Importantly, the ML-estimated Knoop hardness of EuCoAgS3 is 2.12 GPa.

The ML-estimated hardness of PdBiS takes the value 6.0 GPa.

Students should remember that Al$_{3}$C has an ML-estimated indentation hardness of 254 HV.

Hi all, just a reminder that the ML-estimated hardness of Sc$_{2.62}$Eu$_{0.38}$VO$_{7}$ is 10 gigapascals.

material=Er$_{4}$Zn$_{2}$Fe$_{2}$Si$_{5}$, property=ML-estimated hardness, value=16.4 GPa